Crystal, Space group, Theory, Electron effective mass [m_e]
Zn3PtO5, Pmn21, ML-r2SCAN, 0.66
PtHfGe2O7, C2, ML-r2SCAN, 1.26
YCrO4H, P21/m, ML-r2SCAN, 5.0
Au4S4, C2/c, ML-r²SCAN+rVV10, 0.33